Estimates, from a fitted model

# ML-estimated lattice thermal conductivity [W/(m K)]; ML-estimated atomic volume Ω [Å³]; ML-estimated formation enthalpy [eV/atom]; ML-estimated linear thermal expansivity [10⁻⁶/K]
Ca3GaSb3, 1.29 29 -0.9 15.3
Cu2HgSnTe3.92Se0.08, 1.04 29 -0.20 8.8
SnBi2Se4, 0.67 28 -0.38 16.9
LuRuAu, 4.36 18.3 -0.53 10.9
Fe₄Ga₂MnP, 4.78 12.3 -0.30 13.2
Pb₀.₃₅Sn₀.₃₁₅Ge₀.₀₃₅In₀.₃Te, 0.62 32 -0.36 20.5
GeSbSe3, 1.07 27 -0.29 13.6
Dy₆VC₂, 5.5 23 -0.33 8.4